Surrogate-model predictions

* NaTl-type LiGa(110)/cubic SrN₂O₆(110) junction: estimated r²SCAN+rVV10 (remark: this method failed a lab check: work of separation) work of separation per unit area 1 J/m2
* Pbcn V2C(010) on Pmmn CuTe(001): estimated r²SCAN+rVV10 work of separation per unit area 1.69 J/m2
* β-WP₂(010)/tetragonal ScVO₄(110) junction: estimated r²SCAN+rVV10 (remark: this method failed a lab check: work of separation) work of separation per unit area 0.6 J/m2
* hexagonal MnAs(101̄1)/face-centered cubic Ni(100) junction: estimated r²SCAN+rVV10 work of separation per unit area 3.24 J/m2
* P6/mmm FeSn(0001) on P63/mmc AlTi4N3(0001): estimated r²SCAN+rVV10 work of separation per unit area 4.47 J/m2
* Sr(111)/YSi(010) (CrB type) interface: estimated r²SCAN+rVV10 (remark: this method has passed no lab check, and failed one on pairs that react) interface separation energy 1.15 J/m2
* Pm-3m MgAg(111) on F-43m ZnSe(100): estimated r²SCAN+rVV10 (remark: this method failed a lab check: work of separation) work of separation per unit area 1.19 J/m2
* α-CdP₂(110)/orthorhombic RuP₂(001) junction: estimated r²SCAN+rVV10 work of separation per unit area 1.9 J/m2
* trigonal Ta₂C(011̄1)/cubic HfW₂(110) junction: estimated r²SCAN+rVV10 work of separation per unit area 4.43 J/m2
* Pm-3m TlCl(100) on P63mc MgTe(11-20): estimated r²SCAN+rVV10 work of separation per unit area 0.37 J/m2
* cubic VN(100)/cubic FeCo(110) junction: estimated r²SCAN+rVV10 work of separation per unit area 3.11 J/m2
* chalcopyrite CuAlTe₂(001)/tetragonal Ca₄As₂O(101) junction: estimated r²SCAN+rVV10 work of separation per unit area 0.67 J/m2
* monoclinic TaSe₃(102̄)/cubic Rb₂SnCl₆(100) junction: estimated r²SCAN+rVV10 (remark: this method failed a lab check: work of separation) work of separation per unit area 0.17 J/m2
* cubic ScPt(110)/cubic TiIr₃(100) junction: estimated r²SCAN+rVV10 work of separation per unit area 4.18 J/m2
* face-centered cubic Ag(111)/cubic LaSn₃(111) junction: estimated r²SCAN+rVV10 work of separation per unit area 1.6 J/m2
* Cmcm HfSi2(001) on Fm-3m ErAs(100): estimated r²SCAN+rVV10 work of separation per unit area 1.4 J/m2
* Sc(0001)/Ga₂O₃(0001) (corundum structure) interface: estimated r²SCAN+rVV10 (remark: this method failed a lab check: a work of adhesion's change between two substrates) interface separation energy 3.08 J/m2
* Pm-3m YB6(111) on Fd-3m MgRh2O4(111): estimated r²SCAN+rVV10 (remark: this method failed a lab check: work of separation) work of separation per unit area 2.58 J/m2
* rhombohedral AlF₃(112̄0)/rock-salt LiF(100) junction: estimated r²SCAN+rVV10 work of separation per unit area 0.63 J/m2
* P-6m2 WN(10-10) on P4/nmm NdOCl(001): estimated r²SCAN+rVV10 (remark: this method failed a lab check: work of separation) work of separation per unit area 0.41 J/m2
* Re(0001)/Ca-terminated CaZrO₃(010) (orthorhombic perovskite type) interface: estimated r²SCAN+rVV10 (remark: this method failed a lab check: a work of adhesion's change between two substrates) interface separation energy 1.13 J/m2
* rutile RuO₂(110)/β-Mn-type Mo₃Al₂C(100) junction: estimated r²SCAN+rVV10 work of separation per unit area 3.6 J/m2
* tetragonal TaO₂(110)/tetragonal CoPt(001) junction: estimated r²SCAN+rVV10 work of separation per unit area 2.47 J/m2
* orthorhombic CaAg(111)/tetragonal Hf₃Si₂(110) junction: estimated r²SCAN+rVV10 work of separation per unit area 2.27 J/m2